Estimates for ideal, clean interfaces

1. Sr(001) deposited on NbB(111): ML-predicted r2SCAN+rVV10 (remark: this method has passed no lab check, and failed one on pairs that react) interfacial work of separation 1.75 J m-2
2. Rh(111) deposited on NbSi2(0001): ML-predicted r2SCAN+rVV10 (remark: this method has passed no lab check, and failed one on pairs that react) interfacial work of separation 5.01 J m-2
3. Ir4Si5(100) (P21/m) grown on ZnSe(110) (F-43m): ML-predicted r2SCAN+rVV10 (remark: this method failed a lab check: work of separation) interfacial work of separation 0.72 J m-2
4. LaN(100) (Fm-3m) grown on PbClF(001) (P4/nmm): ML-predicted r2SCAN+rVV10 interfacial work of separation 0.44 J m-2
5. C(111) (Fd-3m) grown on SiSe2(100) (Ibam): ML-predicted r2SCAN+rVV10 interfacial work of separation 1.35 J m-2
6. Pm-3m FeRh(110) on Pnma Sr3SiO(100): ML-predicted r2SCAN+rVV10 (remark: this method failed a lab check: work of separation) interfacial work of separation 1.53 J m-2
7. Ni(001) deposited on KTaO3(110): ML-predicted r2SCAN+rVV10 (remark: this method failed a lab check: a work of adhesion's change between two substrates) interfacial work of separation 1.31 J m-2
8. LaPd3(110) (Pm-3m) grown on AlInAs2(001) (P-4m2) [zincblende (100)]: ML-predicted r2SCAN+rVV10 (remark: this method failed a lab check: work of separation) interfacial work of separation 2.08 J m-2
9. HfSiS(001) (P4/nmm) grown on Co2Si(100) (Pnma): ML-predicted r2SCAN+rVV10 interfacial work of separation 2.44 J m-2
10. TaN(10-10) (P-62m) grown on YCu5(10-10) (P6/mmm): ML-predicted r2SCAN+rVV10 interfacial work of separation 4.08 J m-2
11. Bi2Ti4O11(20-1) (C2/c) grown on YOF(0001) (R-3m): ML-predicted r2SCAN+rVV10 interfacial work of separation 0.47 J m-2
12. Cr2AlC(0001) (P63/mmc) grown on Pd2Si(11-21) (P-62m): ML-predicted r2SCAN+rVV10 interfacial work of separation 4.26 J m-2
13. Li(110) (Im-3m) grown on NaMgF3(001) (Pnma): ML-predicted r2SCAN+rVV10 (remark: this method failed a lab check: work of separation) interfacial work of separation 0.67 J m-2
14. V8N(100) (P42/mnm) grown on NbAs2(10-1) (C2/m): ML-predicted r2SCAN+rVV10 interfacial work of separation 3.39 J m-2
15. La2Zr2O7(110) (Fd-3m) grown on Na3OCl(110) (Pm-3m): ML-predicted r2SCAN+rVV10 interfacial work of separation 0.89 J m-2
16. Cu2SiSe3(010) (Cc) grown on CaMoO4(101) (I41/a): ML-predicted r2SCAN+rVV10 interfacial work of separation 0.37 J m-2
17. Im-3m Ir3Ge7(100) on I-4m2 KGa3(112): ML-predicted r2SCAN+rVV10 (remark: this method failed a lab check: work of separation) interfacial work of separation 2.02 J m-2
18. In(110) (I4/mmm) grown on Zr(10-10) (P63/mmc): ML-predicted r2SCAN+rVV10 interfacial work of separation 2.51 J m-2
19. FePt(100) (P4/mmm) grown on WN(0001) (P-6m2): ML-predicted r2SCAN+rVV10 interfacial work of separation 5.13 J m-2
20. Hf3Ge2(111) (P4/mbm) grown on 4H SiC(10-10): ML-predicted r2SCAN+rVV10 (remark: this method failed a lab check: work of separation) interfacial work of separation 3.38 J m-2
21. ScAl3(110) (Pm-3m) grown on Ba2ZrO4(001) (I4/mmm): ML-predicted r2SCAN+rVV10 (remark: this method failed a lab check: work of separation) interfacial work of separation 1.03 J m-2
22. NbIr(100) (P4/mmm) grown on NbRu(101) (P4/mmm): ML-predicted r2SCAN+rVV10 interfacial work of separation 5.02 J m-2
23. In(101) on SnO2-ended BaSnO3(001) (cubic perovskite structure): ML-predicted r2SCAN+rVV10 (remark: this method failed a lab check: a work of adhesion's change between two substrates) interfacial work of separation 1.15 J m-2
24. C(0001) (P63/mmc) grown on YAg(110) (Pm-3m): ML-predicted r2SCAN+rVV10 interfacial work of separation 0.81 J m-2